Rough figures, taken from calculations and perturbed at random

approximate DFT-HSE06 run on C-type scandium oxide, (Al_{Sc} + F_{O}) complex finished: (+/0) CTL above the VBM = 5.43 eV
approximate DFT-HSE06 run on baddeleyite-type hafnium oxide, (Mg_{Hf} + Sc_{Hf}) complex finished: (0/-) CTL above the VBM = 0.8 eV
approximate DFT-HSE06 run on diamond cubic silicon (space group Fd-3m, #227), (Te_{Si} + V_{Si}) complex finished: (+/0) CTL above the VBM = 0.04 eV
approximate DFT-HSE06 run on zinc blende aluminum arsenide, (C_{As} + V_{As}) complex finished: (0/2-) CTL above the VBM = 1.59 eV